Surrogate-model predictions

ML-estimated HSE06 predicts that the 1NN complex of one Cr atom in an interstitial position with C substituting for Al in α-Al2O3 in R-3c has a binding energy (positive if they attract) (C_Al(-1) + Cr_i(+1) → C_Al–Cr_i(0)) of 3.4 eV.
ML-HSE06 predicts that a nearest-neighbor pair of an extra, interstitial fluorine atom and a Zn_Si substitution in 4H-SiC has a binding energy of the 0 complex of 1.48 eV.
surrogate HSE06 predicts that lanthanum replacing a hafnium atom next to titanium at a zirconium site in Hf0.5Zr0.5O2 in hafnia's polar orthorhombic form, with Hf and Zr in alternate (001) planes (remark: shallow levels aren't counted) has a ε(-2/-3) referenced to the valence band edge of 5.31 eV.
surrogate r2SCAN predicts that Al_int in charge state -1 in silicon has a rate-limiting migration barrier of 1.03 eV.
ML-estimated r2SCAN meta-GGA predicts that vanadium hopping between interstitial positions in germanium dioxide in P3121, no. 152 (α-quartz, 1+ charge state) has a migration barrier of 1.03 eV.
ML-estimated HSE06 gives interstitial Ru atoms carrying total charge +1 in AlAs in F-43m (zinc-blende) a migration barrier of 1.06 eV.
ML-HSE06 gives C on Ga's site next to interstitial Li in wurtzite GaN a reaction energy gain for C_Ga(+1) + Li_i(+1) → C_Ga–Li_i(+2) of 0.32 eV.
surrogate HSE gives the complex formed by a vacant O site and a vanadium interstitial in low quartz (silicon dioxide) a binding energy of the complex (E_F = E_v + E_g/2, energy released on pairing) of 0.91 eV.
surrogate HSE06 gives the F_O-Cr_i pair in polar orthorhombic HfO2 a binding energy of the neutral pair of 1.05 eV.
ML-predicted HSE06 predicts that one La atom in place of a host Ga atom paired with K occupying one Ga site at nearest-neighbour distance in beta-Ga2O3 has a binding energy for E_F pinned at the host's own trapped hole's level of 0.09 eV.
surrogate HSE06 gives a nearest-neighbor pair of interstitial Co and Hf at an Al site in wurtzite AlN in P63mc a Fermi-level-dependent binding energy at mid-gap of -0.41 eV.
ML-predicted HSE06 predicts that the N-on-O substitution immediately neighbouring substitutional Nb on the Be site in wurtzite BeO in P63mc has a binding energy (positive if they attract) (N_O(-1) + Nb_Be(+2) → N_O–Nb_Be(+1)) of 2.74 eV.
ML-estimated HSE06 gives a single Be interstitial adjacent to a vacant Mg site in rock-salt MgO a charge-conserving binding energy for v_Mg(-1) + Be_i(+2) → v_Mg–Be_i(+1) of 3.03 eV.
ML-predicted HSE06 gives C at an interstitial site directly beside the O_i defect in β-Si3N4 in P63/m (remark: shallow levels aren't counted) a transition level for +2/+1 relative to the VBM of 0.62 eV.
surrogate HSE06 predicts that Si on Ga's site next to Te on As's site in zinc-blende GaAs (remark: shallow levels aren't counted) has a +2/0 transition level relative to the CBM (downward) of 0.13 eV.
ML-predicted HSE06 gives a nearest-neighbor pair of interstitial Fe and a vacant Zn site in zinc-blende ZnTe (remark: shallow levels aren't counted) a -1/-2 charge-state transition energy above the VBM of 1.71 eV.